Surrogate-model predictions for possibly hypothetical materials (not simulated directly)

Zn3Al2Te6 in R3, Te on Zn's site by ML-r2SCAN with HSE06 band edges (remark: further charges may be stable) → (0/−) acceptor level above the valence band 1.35 eV
SrBi2Ta2Se9 in Pnma, Ta vacancy by ML-DD-RSH-CAM (remark: further charges may be stable) → (0/−) acceptor level above the valence band 0.62 eV
orthorhombic ordered BaSe0.8S0.2 in Immm, No. 71, Sb_Se defect by ML-HSE06 (remark: further charges may be stable) → (0/−) acceptor level above the valence band 1.47 eV
monoclinic BLi3N2, Si_N defect by ML-r2SCAN with HSE06 band edges (remark: further charges may be stable) → (0/−) acceptor level above the valence band 2.57 eV
orthorhombic BeGeN2 in Pna21, No. 33, P_N defect by ML-r2SCAN with HSE06 band edges (remark: further charges may be stable) → (0/−) acceptor level above the valence band 4.73 eV
CuZn2InS4 in Pmn21, Zn vacancy by ML-r2SCAN with HSE06 band edges (remark: further charges may be stable) → (0/−) acceptor level above the valence band 0.30 eV
orthorhombic OTe in Pca21, No. 29, Te_i defect by ML-r2SCAN+rVV10 with HSE06 band edges (remark: further charges may be stable) → (0/−) acceptor level above the valence band 1.20 eV
Ba2TbAsO6 in P21/c, C on As's site by ML-r2SCAN with HSE06 band edges (remark: further charges may be stable; 4f levels left out) → (0/−) acceptor level above the valence band 1.51 eV
orthorhombic AuCuIn2S4 in Fmm2, No. 42, Sn_In defect by ML-HSE06 (remark: further charges may be stable) → (0/−) acceptor level above the valence band 1.57 eV
hexagonal AlSb in P63mc, No. 186, Cu_Al defect by ML-DD-RSH-CAM (remark: further charges may be stable) → (0/−) acceptor level above the valence band 0.18 eV
orthorhombic Ca2In5P5 in Pnma, No. 62, Co_P defect by ML-HSE06 (remark: further charges may be stable) → (0/−) acceptor level above the valence band 0.13 eV
RaSi6ON8 in Imm2, Cr on Si's site by ML-r2SCAN with HSE06 band edges (remark: further charges may be stable) → (0/−) acceptor level above the valence band 3.11 eV